formula, symmetry, theory, predicted bandgap energy [eV]
Ca2LuBiO6, "P21/c, no. 14", ML-r2SCANh, 3.5
YMgBe17, "R3m, no. 160", ML-r²SCAN, 0.0
strontium chlorate, "Fdd2, no. 43", ML-r²SCAN, 6.1
ZnAlON, "Pca21, no. 29", ML-r²SCAN, 2.7